{"compound": "ZnAlSbTe", "space_group": "R3m", "system": "interstitial Te", "method": "ML-r²SCAN+rVV10 with HSE06 band edges", "remark": "further charges may be stable", "transition level above valence band (0/-1) [eV]": 1.4}
{"compound": "MoS2", "space_group": "P6_3/mmc", "system": "Nd_Mo", "method": "ML-r²SCAN+rVV10 with HSE06 band edges", "remark": "further charges may be stable; 4f levels left out", "transition level above valence band (0/-1) [eV]": 0.2}
{"compound": "Ca2P2S6", "space_group": "P2_1/c", "system": "N_S", "method": "ML-HSE06", "remark": "further charges may be stable", "transition level above valence band (0/-1) [eV]": 1.1}
{"compound": "SrLaSbTe", "space_group": "R3m", "system": "Li_Sr", "method": "ML-r²SCAN+rVV10 with HSE06 band edges", "remark": "further charges may be stable", "transition level above valence band (0/-1) [eV]": 0.0}
{"compound": "ordered LuI0.5Br2.5", "space_group": "Fdd2", "system": "Se_Br", "method": "ML-r²SCAN+rVV10 with HSE06 band edges", "remark": "further charges may be stable", "transition level above valence band (0/-1) [eV]": 1.6}
{"compound": "ordered Mg0.5Zn0.5Te", "space_group": "R3m", "system": "Zn_Te", "method": "ML-DD-RSH-CAM", "remark": "further charges may be stable", "transition level above valence band (0/-1) [eV]": 2.2}
{"compound": "BaNb2O6", "space_group": "Pbcn", "system": "Va_O", "method": "ML-HSE06", "remark": "further charges may be stable", "transition level above valence band (0/-1) [eV]": 4.4}
{"compound": "SiS2", "space_group": "P6_3/mmc", "system": "S_Si", "method": "ML-HSE06", "remark": "further charges may be stable", "transition level above valence band (0/-1) [eV]": 1.7}
{"compound": "CaMg2Bi2", "space_group": "P-3m1", "system": "Li_Mg", "method": "ML-r²SCAN+rVV10 with HSE06 band edges", "remark": "further charges may be stable", "transition level above valence band (0/-1) [eV]": 0.0}
{"compound": "La3Al2Ag5Te7Se3", "space_group": "P4/nmm", "system": "Va_Se", "method": "ML-HSE06", "remark": "further charges may be stable", "transition level above valence band (0/-1) [eV]": 1.0}
{"compound": "MgGeSb2", "space_group": "I-42d", "system": "Ge on Sb's site", "method": "ML-HSE06", "remark": "further charges may be stable", "transition level above valence band (0/-1) [eV]": 0.1}
{"compound": "Se10H6Bi2O4", "space_group": "P-1", "system": "H vacancy", "method": "ML-HSE06", "remark": "further charges may be stable", "transition level above valence band (0/-1) [eV]": 0.6}
{"compound": "Gd3ZnAlS7", "space_group": "P6_3", "system": "Va_Zn", "method": "ML-HSE06", "remark": "further charges may be stable", "transition level above valence band (0/-1) [eV]": 1.1}
{"compound": "ZnAlPSe", "space_group": "R3m", "system": "P on Se's site", "method": "ML-r²SCAN with HSE06 band edges", "remark": "further charges may be stable", "transition level above valence band (0/-1) [eV]": 0.3}
{"compound": "CdIn4P4Se", "space_group": "R3m", "system": "As_P", "method": "ML-HSE06", "remark": "further charges may be stable", "transition level above valence band (0/-1) [eV]": 1.6}
{"compound": "SrZnAsF", "space_group": "P4/nmm", "system": "Si_As", "method": "ML-r²SCAN with HSE06 band edges", "remark": "further charges may be stable", "transition level above valence band (0/-1) [eV]": 0.4}